Surrogate-model predictions for materials that may not exist (not calculations):

compound; space group; functional; result
Al7BN8; P3m1, no. 156; ML-r²SCAN; high-frequency dielectric constant ε∞ 4.3
FeMgFrF6; Imma, no. 74; ML-HSE06; high-frequency dielectric constant ε∞ 2.3
LaBi3Se6; R3m, no. 160; ML-r²SCAN; high-frequency dielectric constant ε∞ 12
AgIn8Y7Se14S2; R3, no. 146; ML-r²SCAN; high-frequency dielectric constant ε∞ 9
Pb3Ca3Se2S4; Cm, no. 8; ML-r²SCAN; electronic part of the relative permittivity at the r²SCAN level 8
Ag18RhN6Se5O18; P1; ML-HSE06, on the structure from r2SCAN+U; high-frequency dielectric constant ε∞ 5.3
AgBiO2; R-3m, no. 166; ML-r²SCAN; electronic part of the relative permittivity at the r²SCAN level 6.2
PtSn2F6; P-1, no. 2; ML-HSE06; high-frequency dielectric constant ε∞ 3.3
Al3In3SnRhF25; I4mm; ML-HSE06; high-frequency dielectric constant ε∞ 2.1
Ga2EuNa4P2H10; P2, no. 3; ML-r2SCAN and HSE06; high-frequency dielectric constant ε∞ 3.7
Sr3P2H4; C2/m, no. 12; ML-HSE06; high-frequency dielectric constant ε∞ 5.1
Ag2CdGeSeTe3; Cm; ML-r²SCAN; high-frequency dielectric constant ε∞ 11
ZnCu2SiTe4; Pmn21, no. 31; ML-r2SCAN and r2SCAN+rVV10; high-frequency dielectric constant ε∞ 10
MgMnVF6; P42nm; ML-r2SCAN+U and HSE06; high-frequency dielectric constant ε∞ 2.2
ZrVO4; P-1, no. 2; ML-r²SCAN; high-frequency dielectric constant ε∞ 5.9
MgCaS2; Pmma, no. 51; ML-r²SCAN; electronic part of the relative permittivity at the r²SCAN level 4.7
TaNaO3; Pnma, no. 62; ML-r²SCAN; electronic part of the relative permittivity at the r²SCAN level 4.7
SrCsI3; Pnma, no. 62; ML-r2SCAN and r2SCAN+rVV10; high-frequency dielectric constant ε∞ 3.1
RhI3; P-31m, no. 162; ML-r2SCAN and r2SCAN+rVV10; high-frequency dielectric constant ε∞ 8
Sc2MgS4; Cmmm, no. 65; ML-r²SCAN; high-frequency dielectric constant ε∞ 6.3
MgZn2B6C6; P21/m; ML-r²SCAN; electronic part of the relative permittivity at the r²SCAN level 8
As2O5; Fdd2, no. 43; ML-HSE06; high-frequency dielectric constant ε∞ 2.9
LiGaGeO4; R3; ML-HSE06; high-frequency dielectric constant ε∞ 2.8
Sr2NF; Fd-3m, no. 227; ML-HSE06; high-frequency dielectric constant ε∞ 4.0